* WMn2Ir9 in P4/mmm: ML-r²SCAN ratio of bulk modulus to shear modulus 1.6
* rhombohedral LaScAs<sub>2</sub> in R-3m: ML-r²SCAN ratio of bulk modulus to shear modulus 1.6
* trigonal TbGa in P-3m1: ML-r²SCAN ratio of bulk modulus to shear modulus 1.7
* triclinic ordered Si<sub>0.4</sub>Ge<sub>0.6</sub>PbO<sub>4</sub> in P-1: ML-r²SCAN ratio of bulk modulus to shear modulus 2.4
* tetragonal La<sub>2</sub>NbIn in P4/mmm: ML-r²SCAN ratio of bulk modulus to shear modulus 2.4
* SrSn3S4 in R3m: ML-r²SCAN ratio of bulk modulus to shear modulus 2.0
* tetragonal Ti<sub>4</sub>Sn<sub>2</sub>Ni in I4/mmm: ML-r²SCAN ratio of bulk modulus to shear modulus 2.1
* orthorhombic Ca<sub>7</sub>Al<sub>2</sub>Cd<sub>14</sub>Pd<sub>8</sub> in Cmcm: ML-r²SCAN ratio of bulk modulus to shear modulus 2.8
* orthorhombic VSi in Pnma: ML-r²SCAN ratio of bulk modulus to shear modulus 1.6
* trigonal ordered Sr<sub>0.5</sub>Ca<sub>0.5</sub>AgSb in P-3m1: ML-r²SCAN ratio of bulk modulus to shear modulus 1.7
* orthorhombic In<sub>3</sub>GaCoCu<sub>3</sub>Pd<sub>8</sub> in Pmmm: ML-r²SCAN ratio of bulk modulus to shear modulus 3.1
* orthorhombic ordered Mg<sub>0.75</sub>Zn<sub>0.25</sub>Tl<sub>2</sub>Te<sub>2</sub> in Pmna: ML-r²SCAN+rVV10 ratio of bulk modulus to shear modulus 2.1